Estimates, from a fitted model

# ML-estimated zero-frequency dielectric constant; ML-estimated band gap [electron volts]; ML-estimated Debye temperature [K]; ML-estimated melting point [K]; ML-estimated thermal conductivity κ [W/(m K)]
Ca2CoGe2Te7 is 17.6 0.61 178 1000 0.74
NbNOF8 is 4.66 4.8 214 300 0.9
Ir2PbSe5 is 21.4 0.58 195 1400 2.0
LaBrO4 is 11.0 5.1 318 1100 1.8
TaScNi2O6 is 16.4 3.2 527 2200 5.0
La5Sn2AgS5O7 is 17.5 2.8 318 1700 1.6
RbLaP4O12 is 6.9 7.8 394 1200 2.1
WSe1.85S0.15 is 12.6 1.6 238 1600 22
AlHo3B4O12 is 10.5 6.8 594 1800 4.7
LiH5C3PdN2O4 [P21/c] is 4.97 3.2 304 560 1.9
Ca0.1Eu0.9Cd2P2 is 19.8 1.3 260 1400 2.9
Ca5Ta2Nb2O15 is 34.0 4.0 486 2100 1.5
Ca2Zr3Nb2O13 is 27.5 4.1 519 2200 1.9
Ba4YB3O10 [Cm] is 11.7 5.5 347 1800 1.6
Rh2Se3 is 24.7 0.53 302 1400 4.0
LuFe2O3.98Te0.02 is 20.0 0.55 406 1800 3.9
cesium ditungstate is 17.2 3.7 219 1100 1.3
Ca5Nb2P2O15 is 12.9 4.3 484 1800 1.6